ML estimates for real and hypothetical materials (not simulated directly)

formula  functional  remark  electron barrier [eV]
single-layer BiOCl in contact with VSe$_2$  ML-r2SCAN+rVV10 with HSE06 band edges  this method failed a lab check  0.55